* Ba3Sn2Sr [Pmc2_1]: ML-r²SCAN largest shear thickness coupling k2 0.5 %
* Mn3S4V [P-43m]: ML-r²SCAN+U+rVV10 and HSE06 largest shear thickness coupling k2 2.2 %